Estimates, from a fitted model

ML-estimated volume per atom [Å³ per atom]
KZr$_2$O$_6$, 14.53
Ag$_2$HgH$_4$(SeO$_5$)$_2$, 12.32
Cs$_3$Ba$_4$Si$_3$O$_9$F$_5$, 18.12
NdOI, 25.3
Sm$_2$TiMg$_{0.98}$Mn$_{0.02}$O$_6$, 11.69
NiW$_3$, 14.52
BaGd$_2$Se$_4$, 28.6
Sr$_2$H$_4$Pd, 14.81